## monolayer BiOCl on NiSi2(110)
ML-r2SCAN+rVV10 results
unrelaxed W_sep: 0.27 J m⁻²

## monolayer MoTe2 on Sc(0001)
ML-r2SCAN+rVV10 results
unrelaxed W_sep: 1.64 J m⁻²

## Os(0001)/single-layer PtS₂ junction
ML-r2SCAN+rVV10 results
unrelaxed W_sep: 1.91 J m⁻²

## Cu(111)/single-layer MoSe₂ junction
ML-r2SCAN+rVV10 results
unrelaxed W_sep: 0.91 J m⁻²

## monolayer Bi2Te3 on W(110)
ML-r2SCAN+rVV10 results
unrelaxed W_sep: 3.25 J m⁻²

## As(0001)/single-layer PtTe₂ junction
ML-r2SCAN+rVV10 results
unrelaxed W_sep: 0.30 J m⁻²

## graphite/single-layer SnSe junction
ML-r2SCAN+rVV10 results
unrelaxed W_sep: 0.35 J m⁻²

## monolayer Sb2Te3 on Ta(111)
ML-r2SCAN+rVV10 results
unrelaxed W_sep: 4.90 J m⁻²

## Ru(0001)/single-layer MoSi₂N₄ junction
ML-r2SCAN+rVV10 results
unrelaxed W_sep: 0.50 J m⁻²

## monolayer SnS on Ta2Se
ML-r2SCAN+rVV10 results
unrelaxed W_sep: 0.34 J m⁻²

## monolayer ZrSe2 on NbS2
ML-r2SCAN+rVV10 results
unrelaxed W_sep: 0.27 J m⁻²

## Ru(101̄1)/single-layer ZrS₃ junction
ML-r2SCAN+rVV10 results
unrelaxed W_sep: 4.21 J m⁻²

## monolayer SnSe on Ni(100)
ML-r2SCAN+rVV10 results
unrelaxed W_sep: 2.90 J m⁻²

## monolayer PtTe2 on Zn(10-10)
ML-r2SCAN+rVV10 results
unrelaxed W_sep: 0.53 J m⁻²

## monolayer ZrNCl on In(101)
ML-r2SCAN+rVV10 results
unrelaxed W_sep: 0.32 J m⁻²

## monolayer SnS2 on HfN(100)
ML-r2SCAN+rVV10 results
unrelaxed W_sep: 3.77 J m⁻²